A fitted model's guesses for possibly hypothetical materials:

| formula | symmetry | case | method | remark | result |
|---|---|---|---|---|---|
| CuInZrSe<sub>2</sub>S | No. 2 | B-on-Zr substitution | ML-r²SCAN with HSE06 band edges | further charges may be stable | (0/1−) charge transition level above the VBM 0.03 eV |
| WRe3C2 | P63/mmc | (10-11) surface | ML-r2SCAN | - | E<sub>vac</sub> − E<sub>F</sub> 4.96 eV |
| Y-Ni-Ga compound Y<sub>5</sub>NiGa<sub>2</sub> | No. 55 | - | ML-r2SCAN | - | ω<sub>p</sub> 1.88 eV |
| RuB<sub>2</sub>/BAs(110) metal-semiconductor junction | - | - | ML-r²SCAN with HSE06 band edges | this method failed a lab check | Schottky barrier to the conduction band 1.43 eV |
| Ba4SiSn4Ge2 | Pbcn | - | ML-GW (G0W0 from HSE06) | - | estimated bandgap 1.12 eV |
| BiGaO<sub>3</sub>/BaZrO<sub>3</sub>, coherently strained to (001)-oriented Ca<sub>0.5</sub>Pb<sub>0.5</sub>Zr<sub>0.5</sub>Ge<sub>0.5</sub>O<sub>3</sub> | - | - | an ML model of a dielectric-dependent hybrid + spin-orbit coupling | this method failed a lab check | valence band step from the second layer to the first layer 1.21 eV |
| SrGeMoO<sub>6</sub> | No. 2 | 300 K | ML-r2SCAN | - | lattice contribution to thermal conductivity in the isotopically pure limit 2.98 W/m-K |
| ScCrO<sub>4</sub>F(11-1) | No. 12 | from the bulk band edges | ML-HSE06 | - | ionization potential (IP) 9.93 eV |